ML-r²SCAN with HSE06 band edges predicts that As on Si's site in SrHo2Si2O8 (C2/c) (in the growth that favours it most) (remark: further charges may be stable) has a formation energy (EF = Eg/2) of 0.9 eV.

ML-r²SCAN+rVV10 with HSE06 band edges gives Si on Te's site in RbAgThTe3 (P-1) (in the growth that favours it most) (remark: further charges may be stable) a formation energy (EF = Eg/2) of 3.1 eV.

ML-r²SCAN+rVV10 with HSE06 band edges predicts that Zn vacancy in Zn2TeSe (I-42d) (in the growth that favours it most) (remark: further charges may be stable) has a formation energy (EF = Eg/2) of 0.9 eV.

ML-r²SCAN with HSE06 band edges predicts that Cl incorporated on the F sublattice in MgF₂ (Pnma) (at the defect's most favorable μ limit) (remark: further charges may be stable) has a formation energy (EF = Eg/2) of 1.1 eV.

ML-r²SCAN with HSE06 band edges predicts that a Ge-on-Sr antisite defect in GeSr₂O₃ (Immm) (at the defect's most favorable μ limit) (remark: further charges may be stable) has a formation energy (EF = Eg/2) of 1.8 eV.

ML-r²SCAN with HSE06 band edges gives Y incorporated on the Ca sublattice in β-Al₂Ca₃N₄ (at the defect's most favorable μ limit) (remark: further charges may be stable) a formation energy (EF = Eg/2) of 0.3 eV.

ML-r²SCAN with HSE06 band edges gives an O-on-Br antisite defect in BiPtO₂Br (Cmcm) (at the defect's most favorable μ limit) (remark: further charges may be stable) a formation energy (EF = Eg/2) of 1.5 eV.

ML-r²SCAN with HSE06 band edges predicts that Li incorporated on the Cd sublattice in Zn₄CdSe₄S (Imm2) (at the defect's most favorable μ limit) (remark: further charges may be stable) has a formation energy (EF = Eg/2) of -0.1 eV.

ML-r²SCAN+rVV10 with HSE06 band edges gives a native O interstitial in Sr₄Sb₂O (I4/mmm) (at the defect's most favorable μ limit) (remark: further charges may be stable) a formation energy (EF = Eg/2) of 1.4 eV.

ML-r²SCAN with HSE06 band edges predicts that As incorporated on the Si sublattice in Ca₄SiN₄ (P2₁/c) (at the defect's most favorable μ limit) (remark: further charges may be stable) has a formation energy (EF = Eg/2) of 0.6 eV.

an ML model of the study of a defect (r²SCAN+rVV10, against HSE06's band edges) gives the Be interstitial in MgS (P3₂21) (remark: further charges may be stable) a ΔEf of the defect at midgap under optimal growth conditions for its formation of 0.8 eV.

an ML model of the study of a defect (r²SCAN+rVV10, against HSE06's band edges) gives interstitial H in InAs (P63mc) (remark: further charges may be stable) a ΔEf of the defect at midgap under optimal growth conditions for its formation of 1.6 eV.

ML-r²SCAN with HSE06 band edges gives a Mn-site vacancy in Mn₂MgP₂ (P3̄m1) (at the defect's most favorable μ limit) (remark: further charges may be stable) a formation energy (EF = Eg/2) of 0.9 eV.

ML-r²SCAN with HSE06 band edges predicts that Li incorporated on the Sr sublattice in Y₂SrS₄ (Pnma) (at the defect's most favorable μ limit) (remark: further charges may be stable) has a formation energy (EF = Eg/2) of 0.5 eV.

an ML model of the study of a defect (r²SCAN, against HSE06's band edges) gives the C interstitial in BiSmO₃ (R3c) (remark: further charges may be stable) a ΔEf of the defect at midgap under optimal growth conditions for its formation of 3.9 eV.

ML-r²SCAN+rVV10 with HSE06 band edges predicts that Ca on Sr's site in SrCa2Se3 (P-3m1) (in the growth that favours it most) (remark: further charges may be stable) has a formation energy (EF = Eg/2) of 0.0 eV.

an ML model of the study of a defect (r²SCAN+rVV10, against HSE06's band edges) predicts that interstitial H in K2PdAs2 (Cmcm) (remark: further charges may be stable) has a ΔEf of the defect at midgap under optimal growth conditions for its formation of 1.3 eV.

ML-r²SCAN with HSE06 band edges gives F incorporated on the O sublattice in alarsite (AlAsO₄) (at the defect's most favorable μ limit) (remark: further charges may be stable) a formation energy (EF = Eg/2) of 1.6 eV.

ML-r²SCAN+rVV10 with HSE06 band edges predicts that Lu incorporated on the In sublattice in In₂SbAs (I4̄2d) (at the defect's most favorable μ limit) (remark: further charges may be stable) has a formation energy (EF = Eg/2) of 1.6 eV.

ML-r²SCAN with HSE06 band edges predicts that Er on Sr's site in Sr2InPO6 (P21/c) (in the growth that favours it most) (remark: further charges may be stable) has a formation energy (EF = Eg/2) of 0.3 eV.

ML-r²SCAN with HSE06 band edges gives Fe incorporated on the Sr sublattice in SrClF (P4/nmm) (at the defect's most favorable μ limit) (remark: further charges may be stable) a formation energy (EF = Eg/2) of 1.6 eV.

an ML model of the study of a defect (r²SCAN+rVV10, against HSE06's band edges) predicts that the Na interstitial in CdAg₂GeTe₃Se (Cm) (remark: further charges may be stable) has a ΔEf of the defect at midgap under optimal growth conditions for its formation of 0.9 eV.

ML-r²SCAN+rVV10 with HSE06 band edges gives O incorporated on the N sublattice in ZrNBr (R3̄m) (at the defect's most favorable μ limit) (remark: further charges may be stable) a formation energy (EF = Eg/2) of -1.1 eV.

ML-r²SCAN with HSE06 band edges gives vanadium incorporated on the Sr sublattice in TiSrO₃ (I4/m) (at the defect's most favorable μ limit) (remark: further charges may be stable) a formation energy (EF = Eg/2) of -0.1 eV.